At the ML-r²SCAN+rVV10 with HSE06 band edges level, hexagonal Ti2AlN (0001)/cubic magnesium phosphide (110) (remark: this method failed a lab check) shows a hole barrier of 2.2 eV.
At the ML-r2SCAN level, MgSc6Al7Pd8 (P-42m) shows a rms Fermi velocity of 3.8 ×10⁵ m/s.
At the ML-r²SCAN+rVV10 level, AlV2Te6 (C2/m) shows a formation energy with spin-orbit coupling of -0.4 eV/atom.
According to ML-r²SCAN+rVV10, Cs2La2US6 (C2/m) has a distance to the next conduction band of its spin of 0.1 eV.